Machine-learning estimates, not calculations

Task: estimate the ML-r²SCAN+rVV10 result for a film of MgO(100) on In2Si2O7(010).
Answer: work of separation (WoS) 1.26 J m⁻²

Task: estimate the ML-r²SCAN+rVV10 result for a film of Al(111) on VB(001).
Answer: work of separation (WoS) 3.79 J m⁻²

Q: What does ML-r²SCAN+rVV10 give for a film of Al(110) on NiSb(10-10)?
A: The work of separation (WoS) is 1.7 J m⁻².

Q: What does ML-r²SCAN+rVV10 give for a film of Cu2CdSiSe4(010) on Bi2Te3(0001)?
A: The work of separation (WoS) is 0.24 J m⁻².

Task: estimate the ML-r²SCAN+rVV10 result for a film of V5Si3(100) on TaSe3(10-1).
Answer: work of separation (WoS) 2.41 J m⁻²

Task: estimate the ML-r²SCAN+rVV10 result for a film of LaNi2(111) on RbCaF3(110) (remark: this method failed a lab check: work of separation).
Answer: work of separation (WoS) 0.8 J m⁻²

Task: estimate the ML-r²SCAN+rVV10 result for a film of FePt(100) on LiZn(110).
Answer: work of separation (WoS) 3.13 J m⁻²

Q: What does ML-r²SCAN+rVV10 give for I4/mcm Mo2B(101) on Cmce Ga(001)?
A: The work of separation (WoS) is 3.48 J m⁻².

Task: estimate the ML-r²SCAN+rVV10 result for Fm-3m Co2FeSi(111) on Cmcm AgCuS(001) (remark: this method failed a lab check: work of separation).
Answer: work of separation (WoS) 2.71 J m⁻²

Task: estimate the ML-r²SCAN+rVV10 result for a film of CoPt(100) on KLuS2(10-14) (remark: this method failed a lab check: work of separation).
Answer: work of separation (WoS) 1.33 J m⁻²

Task: estimate the ML-r²SCAN+rVV10 result for I-4 Cu2ZnSnS4(001) on R-3m NaLuS2(10-14).
Answer: work of separation (WoS) 1.03 J m⁻²

Q: What does ML-r²SCAN+rVV10 give for a film of Pd3Sn(111) on La4Ti3O12(0001) (remark: this method failed a lab check: work of separation)?
A: The work of separation (WoS) is 1.01 J m⁻².